Estimated by a model fitted to DFT

With ML-r2SCAN+rVV10, we obtain for NaCl-type PaN(100) grown on body-centered cubic Li(111) a work of separation of 1.37 J/m².

With ML-r2SCAN+rVV10, we obtain for B1 NdSb(100) grown on cubic antiperovskite Ca3PN(100) (remark: this method failed a lab check: work of separation) a work of separation of 1.33 J/m².

Calculations on orthorhombic HfSi(210) grown on cubic Nb3Sn(100) with ML-r2SCAN+rVV10 yield a work of separation of 3.73 J/m².

Calculations on an Ag(001) coating on C(0001) (graphite structure) with ML-r2SCAN+rVV10 (remark: this method failed its lab check) yield a work of separation of 0.45 J/m².

Calculations on P63mc GaN(11-20) on Pm-3m CsPbCl3(110) with ML-r2SCAN+rVV10 yield a work of separation of 0.59 J/m².

With ML-r2SCAN+rVV10, we obtain for orthorhombic CaH2(001) grown on B1 MgO(100) a work of separation of 0.73 J/m².

Calculations on orthorhombic Sr3As4(010) grown on hexagonal MgTe(10-10) with ML-r2SCAN+rVV10 yield a work of separation of 0.77 J/m².

Calculations on body-centered cubic W(110) grown on orthorhombic Pd3Te2(010) with ML-r2SCAN+rVV10 yield a work of separation of 3.2 J/m².

Calculations on zinc-blende BN(100) grown on orthorhombic MgTi2O5(110) with ML-r2SCAN+rVV10 yield a work of separation of 2.29 J/m².

Calculations on cubic AgBr(100) grown on cation-ordered rock-salt Li3NbO4(100) with ML-r2SCAN+rVV10 yield a work of separation of 0.36 J/m².

With ML-r2SCAN+rVV10, we obtain for P63/mmc MoTe2(0001) on R-3m KPrS2(0001) a work of separation of 0.23 J/m².

Calculations on Fm-3m ZrB12(110) on Pm-3m Cu3Au(110) with ML-r2SCAN+rVV10 yield a work of separation of 3.57 J/m².